| crystal | symmetry | functional | site magnetic moment (max.) [μB] |
|---|---|---|---|
| CaHfMnMoO6 | Pc, no. 7 | ML-r²SCAN | 4.0 |